Estimates, from a fitted model

Each compound, then its ML-estimated Debye temperature [K]
BiAlS3: 230
Cu2.57Ag0.43SbSe4: 230
Ca3Nb2ZnS9: 320
Nb0.85Ta0.15S2: 290
TiSn3Au5: 160
CeRh2B: 290
Ga6Pt: 280
Mn0.5Pb0.33Bi2.17Te0.8O3.2 (R-3m): 200